Surrogate-model predictions

{"formula": "Fm-3m Co(100) on Pmc21 AlGaN2(010) [wurtzite (10-10)]", "xc": "estimated r²SCAN+rVV10", "remark": "this method failed a lab check: work of separation", "ideal work of separation (W_sep) [J/m^2]": 2.4}